Q: What does ML-r²SCAN give for Cu₂Zn₅Mn₂Sr₆ (P3m1)?
A: The enthalpy of formation is -0.09 eV/atom.

Q: What does ML-r2SCAN+rVV10 give for F-43m GaP(110) on P63/mmc Tl(10-11) (remark: this method failed a lab check)?
A: The work of separation per unit area is 0.75 J/m2.

Task: estimate the ML-r2SCAN+U result for Fe₃ZnCuLiO₈ (P2₁3).
Answer: modulus of rigidity 69 GPa

Q: What does ML-r²SCAN give for SiRuTe (P2₁/c) (remark: without LO-TO splitting)?
A: The top zone-centre optical mode is 414 cm^-1.

Q: What does ML-HSE06+SOC give for the interface of Hg₀.₀₆₂₅Cd₀.₉₃₇₅S₀.₃₁₂₅Se₀.₅Te₀.₁₈₇₅ with In₀.₈₁₂₅Al₀.₁₈₇₅As on In₀.₈₇₅Al₀.₁₂₅P(001) (remark: this method failed a lab check)?
A: The valence-band edge of Hg₀.₀₆₂₅Cd₀.₉₃₇₅S₀.₃₁₂₅Se₀.₅Te₀.₁₈₇₅ above that of In₀.₈₁₂₅Al₀.₁₈₇₅As is -0.49 eV.

Task: estimate the ML-HSE result for PtCa₂O₃ (001) (Immm) (from the bulk band edges).
Answer: ionization energy 3.69 eV

Task: estimate the ML-r²SCAN result for La2N3H3 (P-1) (remark: without LO-TO splitting).
Answer: top zone-centre optical mode 3501 cm^-1

Q: What does ML-r2SCAN+rVV10 give for Cr₂V₂SO (Amm2)?
A: The estimated energy gap is 0.00 eV.